Approximate values from a learned model for real and hypothetical materials (not simulated directly):

When As on S's site in ZnIn3S4 in R-3m is calculated with ML-r2SCAN with HSE06 band edges (remark: further charges may be stable), the (1-/0) defect level above the top of the valence band is 0.4 eV.

When a S-on-Ga antisite defect in GaAl$_2$Sc$_{15}$S$_{27}$ in P$\bar{1}$ is calculated with ML-r2SCAN with HSE06 band edges (remark: further charges may be stable), the (1-/0) defect level above the top of the valence band is 1.1 eV.

When a N substitutional on O in VGaO$_4$ in Cmcm is calculated with ML-HSE06 (remark: further charges may be stable), the (1-/0) defect level above the top of the valence band is 2.3 eV.

We ran ML-HSE06 on O on Cl's site in C3H12BiCl3N6S3 in Cc (remark: further charges may be stable) and found that its (1-/0) defect level above the top of the valence band is 1.1 eV.

When Al on Mg's site in Mg5Se4S in Immm is calculated with ML-r2SCAN with HSE06 band edges (remark: further charges may be stable), the (1-/0) defect level above the top of the valence band is 2.6 eV.

When a N substitutional on Se in ScAgP$_2$Se$_6$ in P$\bar{3}$1c is calculated with ML-r2SCAN+rVV10 with HSE06 band edges (remark: further charges may be stable), the (1-/0) defect level above the top of the valence band is 0.3 eV.

We ran ML-DD-RSH-CAM on an O-site vacancy in Sn$_7$Ti$_3$O$_{20}$ in Cmmm (remark: further charges may be stable) and found that its (1-/0) defect level above the top of the valence band is 4.3 eV.

We ran ML-HSE06 on a Li substitutional on Be in Be$_2$GeSiP$_4$ in I$\bar{4}$ (remark: further charges may be stable) and found that its (1-/0) defect level above the top of the valence band is 0.0 eV.

We ran ML-HSE06 on Co on Ge's site in GeSi7 in P-43m (remark: further charges may be stable) and found that its (1-/0) defect level above the top of the valence band is 0.5 eV.

When a Li substitutional on Sr in Sr$_2$NF in Fd$\bar{3}$m is calculated with ML-HSE06 (remark: further charges may be stable), the (1-/0) defect level above the top of the valence band is 0.7 eV.

When a Pb substitutional on Tl in Tl$_2$S in P6$_3$/mmc is calculated with ML-r2SCAN+rVV10 with HSE06 band edges (remark: further charges may be stable), the (1-/0) defect level above the top of the valence band is 0.7 eV.

When a N-on-Si antisite defect in BeSiN$_2$ in Imm2 is calculated with ML-HSE06 (remark: further charges may be stable), the (1-/0) defect level above the top of the valence band is 3.2 eV.

When H vacancy in Cs4Mg3H10 in Cmce is calculated with ML-r2SCAN with HSE06 band edges (remark: further charges may be stable), the (1-/0) defect level above the top of the valence band is 3.9 eV.

When a N substitutional on Te in Y$_6$Tb$_4$Te$_{15}$ in C2/m is calculated with ML-HSE06 (remark: further charges may be stable; 4f levels left out), the (1-/0) defect level above the top of the valence band is 0.0 eV.

When F on S's site in Ag2SeS3 in P21/c is calculated with ML-r2SCAN with HSE06 band edges (remark: further charges may be stable), the (1-/0) defect level above the top of the valence band is 1.0 eV.

We ran ML-HSE06 on C on O's site in VAs2O4 in P42/mbc (remark: further charges may be stable) and found that its (1-/0) defect level above the top of the valence band is 1.0 eV.